Estimated by a model fitted to DFT

{"formula": "SiC", "sg": "P63mc", "case": "Ta migration by the vacancy mechanism, 4H, on C's site, paired with a vacancy of C, charge +2", "xc": "surrogate r2SCAN", "migration barrier [eV]": 5.06}